1. P-31m Ta2N(10-10) on F-43m BeS(111)A, fit 2: ML-r2SCAN+rVV10 with HSE06 band edges (remark: this method failed a lab check) electron barrier 1.46 eV
2. Ti₅Ge₃ contact on aluminum phosphide (001): ML-r2SCAN with HSE06 band edges (remark: this method failed a lab check) electron barrier 0.57 eV
3. LaGaO₃ in Pnma, point defect V(La), at the defect's most favorable μ limit: ML-r2SCAN with HSE06 band edges (remark: further charges may be stable) formation energy with Fermi level in mid gap 0.74 eV
4. AgZn₃GaS₅ in P1, point defect Pr(Zn), at the defect's most favorable μ limit: ML-r2SCAN with HSE06 band edges (remark: further charges may be stable) formation energy with Fermi level in mid gap 1.59 eV
5. Si₀.₄₉Ta₀.₄₁B₀.₁O₂.₁₅₅ glass: ML-r²SCAN (remark: a learned potential made the glass) static dielectric constant 7.9
6. RuPdCu₂ in Fm-3m, (211) surface plane: ML-RPBE adsorption energy of H by RPBE -0.42 eV
7. Li₂Te·2H₂O in Cmmm: ML-r2SCAN+rVV10 hole mass 1.07 m_e
8. In₀.₃₇₅Al₀.₆₂₅As₀.₂₅P₀.₇₅/In₀.₃₁₂₅Al₀.₅Ga₀.₁₈₇₅As interface (substrate: GaAs(001)): ML-HSE06 + spin-orbit coupling (remark: this method failed a lab check) electron barrier from the first layer into the second 0.07 eV
9. Fe₀.₆₃H₀.₃₇ glass (1.776 g/cc): ML-r2SCAN+rVV10 (remark: a learned potential made the glass) Young's modulus 122 GPa
10. SbB₃O₆ in C2: ML-r²SCAN electronic permittivity 3.30
11. SrNiCuSi in P-3m1, (01-13) surface plane: ML-RPBE adsorption energy of O by RPBE -1.46 eV
12. Pd₂B contact on germanium(111): ML-r2SCAN with HSE06 band edges (remark: this method failed a lab check) electron barrier 0.63 eV
13. Rb₄K₂Ti₂O₇ in P2₁/c, (101) surface plane: ML-r²SCAN ionization energy 3.56 eV
14. face-centered cubic Pd, Co in dilute solid solution: ML-r²SCAN heat of solution from its element -0.13 eV
15. BiTaO4 in Pnc2, temperature: 300: ML-r²SCAN mean lattice thermal conductivity with one isotope of each element at 300 K by the Boltzmann equation in r2SCAN 2.65 W/(m K)
16. Hf₆Mn₂Zn₃S₁₅ in Fd-3m: ML-r²SCAN formation energy -1.47 eV per atom
17. yttrium monosulfide contact on β-Ga₂O₃(100): ML-r²SCAN interface energy -3.15 J/m²
18. Ta₄ZnB in P4/mcc: ML-r²SCAN shear modulus 136 GPa
19. UBrCl3 in C2/m: ML-r2SCAN+rVV10 hole mass 15.8 m_e
20. lead titanate (100) [P4mm] with a scandium antimonide (100) [Fm-3m] overlayer: ML-r2SCAN+rVV10 (remark: this method failed a lab check) work of separation 1.24 J/m²
21. Cs2B2Se3O10 in Pnma: ML-r²SCAN hole mass 9.5 m_e
22. gallium(II) sulfide (0001) [P6₃/mmc]/SiGe(110) [F-43m] heterojunction: ML-r2SCAN+rVV10 with HSE06 band edges valence offset (film less substrate) -1.13 eV
23. Al₆MoPd₆Pt₈ in P4₂/nmc, (102) surface plane: ML-RPBE adsorption energy of O by RPBE -0.79 eV
24. Pt₈Y in I4/mmm, (101) surface plane: ML-r²SCAN work function 4.89 eV